ML estimates for real and hypothetical materials.

Crystal  Theory  Remark  Schottky barrier to the conduction band [eV]
ZrC(100) contact on tetragonal BaTiO₃(100)  ML-r²SCAN+rVV10 with HSE06 band edges  this method failed a lab check  0.49
Cr₂AlC(0001) contact on Ca₂V₂O₇(001)  ML-r²SCAN+rVV10 with HSE06 band edges  this method failed a lab check  0.72
Cr₂AlC(0001) contact on Y₂O₃(110)  ML-r²SCAN+rVV10 with HSE06 band edges  this method failed a lab check  1.57
Cr₃Si(100) contact on ScAlO₃(001)  ML-r²SCAN+rVV10 with HSE06 band edges  this method failed a lab check  2.50
MgPd(100) contact on Y₂Ti₂O₇(110)  ML-r²SCAN+rVV10 with HSE06 band edges  this method failed a lab check  0.56
AuZn(110) contact on In₆S₇(001)  ML-r²SCAN+rVV10 with HSE06 band edges  this method failed a lab check  0.19
SrPd₂(100) contact on YSF(0001)  ML-r²SCAN+rVV10 with HSE06 band edges  this method failed a lab check  0.32
WB(001) contact on PbS(100)  ML-r²SCAN+rVV10 with HSE06 band edges  this method failed a lab check  -0.25
Fm-3m NbN(100) on P4/nmm BaHI(001)  ML-r²SCAN+rVV10 with HSE06 band edges  this method failed a lab check  0.42
ZrTe₂(0001) contact on BeO(10-10)  ML-r²SCAN+rVV10 with HSE06 band edges  this method failed a lab check  5.58
I-4 Ni3P(110) on C2/m AlNbO4(001)  ML-r²SCAN+rVV10 with HSE06 band edges  this method failed a lab check  0.97
body-centered cubic W(100) contact on RbN₃(100)  ML-r²SCAN+rVV10 with HSE06 band edges  this method failed a lab check  2.03
P4/mmm MnPt(110) on P42/mnm GeO2(100)  ML-r²SCAN+rVV10 with HSE06 band edges  this method failed a lab check  0.52
YSi(010) contact on PbI₂(0001) [4H polytype]  ML-r²SCAN+rVV10 with HSE06 band edges  this method failed a lab check  -0.24
Nb₅Se₄(110) contact on WSe₂(0001)  ML-r²SCAN+rVV10 with HSE06 band edges  this method failed a lab check  0.39
Pt(111) contact on LiBr(100)  ML-r²SCAN+rVV10 with HSE06 band edges  this method failed a lab check  3.57
rock-salt NbN(100) contact on InSb(110)  ML-r²SCAN+rVV10 with HSE06 band edges  this method failed a lab check  -0.02
Bi(01-12) contact on AlSb(110), coincidence cell 2  ML-r²SCAN+rVV10 with HSE06 band edges  this method failed a lab check  1.10
FeCo(110) contact on rhombohedral Ga₂O₃(10-11)  ML-r²SCAN+rVV10 with HSE06 band edges  this method failed a lab check  0.89
Pm-3m FeRh(110) on P21 HfZrO4(001) [ferroelectric hafnia (100)]  ML-r²SCAN+rVV10 with HSE06 band edges  this method failed a lab check  1.75
Pt(111) contact on Bi₂Te₂Se(0001)  ML-r²SCAN+rVV10 with HSE06 band edges  this method failed a lab check  -0.54
Al(100) contact on Cu₂MgSiSe₄(010)  ML-r²SCAN+rVV10 with HSE06 band edges  this method failed a lab check  0.84
V(100) contact on Bi₂GeO₅(100)  ML-r²SCAN+rVV10 with HSE06 band edges  this method failed a lab check  0.93
BaNb₇O₉(001) contact on Ge₃N₄(10-10)  ML-r²SCAN+rVV10 with HSE06 band edges  this method failed a lab check  1.64